ML estimates for possibly hypothetical materials (not calculations).

[ML-r2SCAN+rVV10] CuSeS3 [P4/mmm]: K0 = 34 GPa
[ML-r2SCAN] Mn2TaGa [Fm-3m], neutral Mn monovacancy (V_{Mn}), Mn-rich: energy of formation = 1.2 eV
[ML-r2SCAN] NaTi2O3N2H3 [P1]: estimated energy band gap = 2.1 eV
[an ML model of a dielectric-dependent hybrid + spin-orbit coupling] NaTaO3/Ba0.5Pb0.5Hf0.25Ti0.75O3 heterostructure, pseudomorphic on Sr0.5Pb0.5Hf0.5Sn0.5O3(001) (remark: this method failed a lab check): valence band offset Ev(NaTaO3) − Ev(Ba0.5Pb0.5Hf0.25Ti0.75O3) = -0.6 eV
[ML-HSE06] ordered Mg0.2Zn0.8Te [P6_3/mmc]: estimated energy band gap = 1.8 eV
[ML-r2SCAN+rVV10] Li4LaSm3Cl24 [P-6] (remark: 4f levels left out): estimated energy band gap = 2.2 eV
[ML-r2SCAN+rVV10] monolayer Bi2Se3 on Sb(01-12): work of adhesion W_adh for rigid separation = 0.3 J/m2
[ML-r2SCAN with hybrid band edges] Nd0.8Hf0.2O1.6 on monolayer WSe2 (remark: a learned potential made the glass; this method failed a lab check; 4f levels left out): conduction band offset Ec(Nd0.8Hf0.2O1.6) − Ec(WSe2) = 2.8 eV
[ML-r2SCAN] Ca4Nb2O9 [P2_1/c], (100) facet, from the bulk band edges: ionization potential = 5.9 eV
[ML-r2SCAN] V3Ge/β-Ga2O3(-201) contact: interface energy per unit area = -0.4 J/m2
[ML-HSE06] Fe6BiPd3S13 [P2_1/m]: estimated energy band gap = 0.1 eV
[ML-r2SCAN] CsTi3TaO9 [P2_1/c] (remark: without LO-TO splitting): top zone-centre optical mode = 919 cm-1
[ML-r2SCAN] a-P0.44Si0.36Ba0.2O2.02 (remark: a learned potential made the glass): dielectric constant κ (static) = 6.2
[ML-r2SCAN] W2V2O11 [P2_1/c]: K0 = 44 GPa
[ML-r2SCAN] a-Si0.83Ta0.17O2.085 (remark: a learned potential made the glass): formation energy per atom (ΔEf) = -2.9 eV per atom
[ML-r2SCAN+rVV10 with HSE06 band edges] Cu3Au(111)/monolayer Sb2Te3 contact (remark: this method failed a lab check): Schottky barrier Φn = -0.3 eV
[ML-r2SCAN with HSE06 band edges] MgSiAsSb [Cmc2_1], As monovacancy (V_{As}) (remark: further charges may be stable): acceptor level (0/−1) above Ev = 0.6 eV
[ML-r2SCAN] La6BiO12 [R-3]: E_f = -3.1 eV per atom
[ML-r2SCAN] monoclinic lanthanum orthophosphate: E_f = -3.3 eV per atom
[ML-r2SCAN] Be2GeON2 [P3m1]: electron effective mass = 0.4 m0
[ML-r2SCAN+rVV10] YMgGaS4 [P4_122], (110) facet: ionization potential = 6.1 eV
[ML-r2SCAN] amorphous SiO2/HfO2 with an oxide layer of 50% Eu and 50% Po, at 10.9×10¹⁴ cations/cm² (remark: a learned potential made the glass; this method failed a lab check; the HfO2 is largely crystalline): ΔVT = -0.78 V
[ML-r2SCAN+U] Ni3B7Se13F [F-43c]: estimated energy band gap = 0.6 eV
[ML-r2SCAN, quasi-harmonic to first order] Cs2SnW3O12 [C2]: mean linear thermal expansion coefficient at 300 K from r2SCAN = 8 ×10⁻⁶ K⁻¹